Predictions of a model fitted to DFT for real and hypothetical materials.

ML-r2SCAN+rVV10 run on CaAg₃As₃ (space group P6₃/m) finished: lowest plasmon = 12.8 eV
ML-r²SCAN run on TlCuPaSe₄ (space group P2₁/m) finished: lowest plasmon = 15.4 eV
ML-r²SCAN run on Rh₂AlIn (space group P4/mmm) finished: lowest plasmon = 17.0 eV
ML-r²SCAN run on MgZrScRh (space group P4mm) finished: lowest plasmon = 12.8 eV
ML-r²SCAN run on Nb₄InC₃ (space group P6₃/mmc) finished: lowest plasmon = 18.8 eV
ML-r²SCAN run on La7Zr3GePt9 (space group Pm) finished: lowest plasmon = 12.3 eV
ML-r²SCAN run on Ca₂Fe₈Ge₃P₄PdC (space group P4̄m2) finished: lowest plasmon = 18.3 eV
ML-r²SCAN run on ZrRu5Ga6 (space group Immm) finished: lowest plasmon = 20.2 eV
ML-r²SCAN run on AgWIr (space group Imma) finished: lowest plasmon = 14.1 eV
ML-r²SCAN run on Mg₂NiHf (space group Fm3̄m) finished: lowest plasmon = 13.8 eV
ML-r²SCAN run on Sr₂CoAsP (space group P4/mmm) finished: lowest plasmon = 13.8 eV
ML-r²SCAN run on Sr₂MgZn₂ (space group C2/c) finished: lowest plasmon = 9.7 eV
ML-r²SCAN run on Zr4SiCo2In (space group P-6m2) finished: lowest plasmon = 15.7 eV
ML-r²SCAN run on YAl₈Cu₆Si₃Rh₁₀ (space group C2) finished: lowest plasmon = 18.7 eV
ML-r²SCAN run on Ba₂Mg₆Zn (space group C2/m) finished: lowest plasmon = 9.3 eV
ML-r²SCAN run on Mo₃GaSi₅ (space group P3₂21) finished: lowest plasmon = 21.5 eV